| Compound | Symmetry | Functional | Result |
|---|---|---|---|
| Bi4Pu2Sn | P-4m2 | ML-DFT (r2SCAN) | lowest energy among non-FM spin configurations, referenced to FM -32 meV per magnetic atom |
| BeCd3O4 | Pmn2_1 | ML-DFT (r2SCAN) | elastic stiffness C13 104 GPa |
| Pt2Sc4SrV | R-3m | ML-DFT (r2SCAN) | ρλ along the worst axis 67 ×10⁻¹⁶ Ω m² |
| Co2CuF8Sr | Cmmm | ML-r2SCAN+U | maximum atomic magnetic moment μ_max 2.7 Bohr magnetons |